Estimates for ideal, clean interfaces

ThGe (100)/LaCd (100) | ML-r2SCAN+rVV10 | work of interfacial separation: 1.85 J m⁻²